Neither calculated nor measured, every value below is a machine-learned model's estimate of what the named method would find. Some random noise has been added.

The binding energy (neutral defects, positive means attraction) for Zn$_\text{Ge}$–Nb$_\text{Ge}$ in diamond-cubic Ge, according to ML-estimated HSE06 hybrid DFT, is 0.64 eV.
The ML-estimated HSE06 hybrid DFT data give the binding energy E_b for neutral pair from neutral constituents (positive if bound) for a pair made of a silicon monovacancy and a palladium substitutional on germanium in zinc-blende Si0.5Ge0.5 (F-43m, alloy in an ordered configuration) as 2.13 eV.
The ML-estimated HSE06 hybrid DFT value of the vacancy-dopant cluster binding energy (amount by which the neutral cluster lies below all its isolated neutral parts) for a vacancy decorated with one Mg and three Ga on adjacent substitutional sites in diamond cubic Si (Fd-3m) is 5.9 eV.
ML-estimated HSE06 hybrid DFT puts the incremental interstitial binding energy for interstitial Co added to a cluster of two In substituted next to a vacancy in diamond-cubic Ge (remark: all defects neutral) at 1.9 eV.
Within the ML-estimated HSE06 hybrid DFT approximation, the stepwise interstitial binding energy for the vacancy-dopant cluster Be4V in Ge after capturing an extra H atom between lattice sites (remark: all defects neutral) takes the value about 2.11 eV.
The short answer is that the ML-estimated HSE06 hybrid DFT sequential binding energy (energy with which the preformed neutral cluster holds one further neutral interstitial) for the defect in Ge made by adding an extra Cr atom between lattice sites to a cluster of four S substituted next to a vacancy is about 1.82 eV.
The binding energy (positive if they attract) (between neutral defects) for Cr on Si's site next to Nb on Si's site in diamond cubic Si (Fd-3m), according to ML-estimated HSE06 hybrid DFT, is 2.7 eV.
For a system consisting of a substitutional La impurity at the Si site neighboring a substitutional Ag impurity at the Ge site (La<sub>Si</sub>–Ag<sub>Ge</sub>) in zinc blende SiGe (ordered mixed crystal), the ML-estimated HSE06 hybrid DFT E<sub>b</sub> (positive means attraction) for neutral pair from neutral constituents is about 1.93 eV.
We consider the (Coᵢ–Auᵢ) defect complex in diamond cubic silicon (Fd3̄m, no. 227), for which the ML-estimated HSE06 hybrid DFT binding energy (positive if they attract) (between neutral defects) is 1.3 eV.
The ML-estimated HSE06 hybrid DFT number for the overall cluster binding energy (all species neutral, positive when more stable than the fully separated parts) of a vacancy decorated with two B and two P on adjacent substitutional sites in Ge (germanium) is about 2.9 eV.
The value we adopt for the ML-estimated HSE06 hybrid DFT interstitial trapping energy of a vacant site bordered by four Be in substitutional positions in germanium after capturing one Cu atom in an interstitial position (remark: all defects neutral) is 1.8 eV.
In this work, the binding energy E_b (positive means attraction) for neutral pair from neutral constituents for a Ru(Si)-Ru(Ge) pair in zinc-blende Si0.5Ge0.5 (#216, ordered alloy phase) at the ML-estimated HSE06 hybrid DFT level is about 0.45 eV.
Modelling a complex of the Ni interstitial and the Ta interstitial in silicon-I with ML-estimated HSE06 hybrid DFT, one finds that the binding energy (positive if they attract) (between neutral defects) is 1.39 eV.
We consider a platinum–manganese defect pair (Pt_{Ge}–Mn_{i}) in zinc-blende Si0.5Ge0.5 (ordered mixed crystal), for which the ML-estimated HSE06 hybrid DFT binding energy (positive if they attract) (between neutral defects) is 1.8 eV.
We consider diamond-cubic Ge containing one Cr atom in an interstitial position attached to the Si4V complex, for which the ML-estimated HSE06 hybrid DFT trap binding energy (last interstitial only, all species neutral, positive if trapped) is 3.93 eV.
